Machine-learning estimates, not calculations

the Pt$_3$Sn(111)/FeB-type HfSi(210) interface was studied in estimated r2SCAN+rVV10 (remark: this method has passed no lab check, and failed one on pairs that react), where its work of separation equals 3.47 J m-2. NdPdBi(110) on a Sb$_2$Se$_3$(100) substrate was studied in estimated r2SCAN+rVV10, where its work of separation equals 0.96 J m-2. ZrSe$_3$(001) on a MgTiO$_3$(01-12) substrate was studied in estimated r2SCAN+rVV10, where its work of separation equals 0.4 J m-2. Within estimated r2SCAN+rVV10, Ta$_2$Ni(211) on a TaS$_3$(10-1) substrate is found to have a work of separation of 2.75 J m-2. the Cr(110)/SiC(11−20) (4H type) interface was studied in estimated r2SCAN+rVV10 (remark: this method failed its lab check), where its work of separation equals 3.76 J m-2. Within estimated r2SCAN+rVV10, LaSn$_3$(100) on a Nb$_3$Al$_2$C(100) substrate is found to have a work of separation of 2.73 J m-2. Within estimated r2SCAN+rVV10, CrSBr(001) on a GaAsO$_4$(01-12) substrate is found to have a work of separation of 0.17 J m-2. rhombohedral GeTe(11-20) on an YFeO$_3$(001) substrate was studied in estimated r2SCAN+rVV10, where its work of separation equals 0.91 J m-2.